The following values are all machine-learning estimates of the named functional's results, rather than calculations or measurements. Some random noise has been added.

[surrogate r2SCAN] The bulk-to-interface segregation energy for the Sc interstitial at the interface between La (fcc) and Si(001) (remark: an idealized interface) is -1.16 eV.
In surrogate r2SCAN, the work of separation associated with CuPd(110) bonded to HfO2(101) (tetragonal zirconia structure) with O at a coverage of 0.36 ML in between (remark: not checked against measurements) is 1.17 J/m2.
Here the pair binding energy for a single Ga atom replacing Ge and Ag on the Ge sublattice side by side in germanium (remark: all defects neutral) is given by surrogate HSE06 as 0.3 eV.
Within the surrogate r2SCAN+rVV10 approximation, the relaxed separation work (lower of the values for leaving the impurity on the film or on the substrate) for Sn(100) on ReB2(11-20) (rhenium diboride structure) with 5.3 atoms/nm² of Cl where the two meet (remark: this method has passed no lab check, and failed one on pairs that react) takes the value 1.0 J/m².
The binding energy (separated minus paired, all defects neutral) for a single Na interstitial next to substitutional Te on the S site in bulk 2H-WS2, according to surrogate HSE06, is 0.13 eV.
[surrogate r2SCAN] The interface segregation energy for the V3Sn (relaxed from COD 1540204)/Si(111) interface with In on the Si sublattice (remark: an idealized interface) is -1.5 eV.
The surrogate r2SCAN value of the separation energy per unit area (after relaxation, impurity kept on the side that minimizes the energy) for the interface between NiAl(110) and N-ended tungsten carbide-type TaN(10-12) containing O at 8.0 atoms per nm² (remark: not checked against measurements) is 1.2 J/m2.
Within surrogate HSE06, the defect-pair binding energy for interstitial H with Te at a site normally held by As as its nearest neighbour in AlAs (F-43m) (remark: all defects neutral) comes to 0.8 eV.
If you need the interfacial segregation energy for an extra Na atom between lattice sites at the Si(110) face beneath a layer of Mo3Ge (remark: an idealized interface), surrogate r2SCAN gives about -1.15 eV.
The segregation energy (best interface site versus semiconductor bulk, negative values favour pile-up) for one F atom in an interstitial position at the junction of amorphous TiO2 and Si(001) (remark: an idealized interface; a learned potential made the glass), according to surrogate r2SCAN, is -1.94 eV.
Surrogate HSE06 neutral complex binding energy for an extra Co atom between lattice sites and N on the Ge sublattice side by side in SiGe: about 2.04 eV.
In the case of a complex of substitutional Pd on the In site and substitutional Mg on the In site at nearest-neighbour separation in InP, the neutral-pair binding energy from surrogate HSE06 is 0.45 eV.
The table lists the surrogate HSE06 interstitial-to-cluster binding energy for a single N3V defect in silicon with the W interstitial attached (remark: all defects neutral) as 0.4 eV.
With surrogate r2SCAN, the interface segregation energy (lowest-energy interface site minus semiconductor bulk site) for an extra Cu atom between lattice sites where Hf2Ni meets Si(001) (remark: an idealized interface) is -1.3 eV.
